Predictions of a model fitted to DFT for materials that may not exist (not first-principles results):

- cubic rhodium (110)/cubic ceria (110), coincidence cell 2: ML-r2SCAN+rVV10 (remark: this method failed a lab check) ideal work of separation 2.38 J m⁻²
- Fm-3m VN(100) on Pmmn Cu3Sn(100): ML-r2SCAN+rVV10 (remark: this method failed a lab check) ideal work of separation 1.33 J m⁻²
- cubic LaRh2 (100)/tetragonal Ba2OTe (001): ML-r2SCAN+rVV10 (remark: this method failed a lab check) ideal work of separation 1.05 J m⁻²
- cubic gold (111)/rhombohedral KErTe2 (0001): ML-r2SCAN+rVV10 (remark: this method failed a lab check) ideal work of separation 0.49 J m⁻²
- Im-3m Cr(100) on C2/c GdNbO4(22-1): ML-r2SCAN+rVV10 (remark: this method failed a lab check) ideal work of separation 1.73 J m⁻²
- cubic Cu3Au (100)/cubic gadolinium titanate (100): ML-r2SCAN+rVV10 (remark: this method failed a lab check) ideal work of separation 1.03 J m⁻²
- trigonal platinum diselenide (0001)/rhombohedral KPrO2 (0001): ML-r2SCAN+rVV10 (remark: this method failed a lab check) ideal work of separation 0.34 J m⁻²
- trigonal BaMg2As2 (0001)/trigonal silica (01-11): ML-r2SCAN+rVV10 (remark: this method failed a lab check) ideal work of separation 1.68 J m⁻²
- cubic lead sulfide (100)/cubic aluminum (111): ML-r2SCAN+rVV10 (remark: this method failed a lab check) ideal work of separation 0.78 J m⁻²
- tetragonal platinum(II) sulfide (101)/cubic ZrRh3 (100): ML-r2SCAN+rVV10 (remark: this method failed a lab check) ideal work of separation 3.19 J m⁻²
- P-3m1 BaMg2P2(10-11) on I-4 Ni3P(110): ML-r2SCAN+rVV10 (remark: this method failed a lab check) ideal work of separation 1.46 J m⁻²
- cubic yttrium hexaboride (110)/orthorhombic BaPdS2 (110): ML-r2SCAN+rVV10 (remark: this method failed a lab check) ideal work of separation 1.33 J m⁻²